A fitted model's guesses (not first-principles results)

ML-DFT-HSE06 run on rhombohedral ZrLa2O5 in R3m, No. 160 finished: electronic permittivity = 4.07
ML-r2SCAN+rVV10 with HSE06 band edges run on hexagonal C (0001)/SrIn2P2 (0001) (remark: this method failed a lab check) finished: electron barrier = 0.79 eV
ML-HSE06+SOC run on Al0.0625Ga0.9375As0.5P0.5/GaAs0.75P0.25 on GaAs(110) (remark: this method failed a lab check) finished: hole barrier from the first layer into the second = -0.12 eV
ML-r2SCAN+rVV10 run on hexagonal GaN (11-20)/BaVO3 (100) [P4mm] (remark: this method failed a lab check) finished: work of separation = 2.37 J/m²
ML-DFT-PBEsol run on tetragonal Ba2SbO4 in I4/mmm, No. 139, (1 1 2) slab finished: work function = 2.52 eV
ML-DFT-r2SCAN run on orthorhombic HoLaSi3 in Cmcm, No. 63 finished: plasma frequency = 3.42 eV
ML-r2SCAN+rVV10 with HSE06 band edges run on film of cubic CdS (100) on Ge (111) finished: valence offset (film less substrate) = -1.74 eV
ML-DFT-r2SCAN run on Mg2GeO4 in Fd-3m, neutral O vacancy, O-rich finished: formation energy = 4.92 eV
ML-DFT-HSE06 run on monoclinic C16H18Br2N2Zn in P21/m, No. 11, vacant bromine site (remark: further charges may be stable) finished: transition level above valence band (0/-1) = 3.76 eV
ML-DFT-r2SCAN run on tetragonal AlGa4BeRh6 in P4mm, No. 99 finished: bulk modulus = 216 GPa
an ML model of a learned potential run on a-Se83Sb9Si8 finished: density = 4.14 g/cm³
ML-r2SCAN+rVV10 with HSE06 band edges run on WN (10-12)/LaCuOS (001) (remark: this method failed a lab check) finished: electron barrier = 1.59 eV
ML-r2SCAN+rVV10 run on Tm2Si2O7 in P-1 finished: shear modulus = 66 GPa
ML-DFT-r2SCAN run on Sr3Al2O6 in P21 (remark: without LO-TO splitting) finished: highest zone-center phonon frequency = 852 cm⁻¹
ML-DFT-r2SCAN run on Mn solute in Al at 750 K finished: free energy of segregation to grain boundaries = -0.09 eV
ML-r2SCAN+rVV10 run on a-Te56As38P6 (remark: a learned potential made the glass) finished: density = 5.29 g/cm³